GaAl(H2S)BrCl5·H2O in P2_1 was studied in ML-r²SCAN + spin-orbit coupling, where its linear spin-splitting coefficient for holes equals 0.0959 eV Å.
Within ML-r²SCAN + spin-orbit coupling, K3Rb6La6YSc2S18 in C2/m is found to have a linear spin-splitting coefficient for holes of 0.0000 eV Å.
PrH18PtC12N in Pc was studied in ML-r²SCAN + spin-orbit coupling, where its linear spin-splitting coefficient for holes equals 0.1147 eV Å.
Pb2WTeO8 in P2_1/c was studied in ML-r²SCAN + spin-orbit coupling, where its linear spin-splitting coefficient for holes equals 0.0000 eV Å.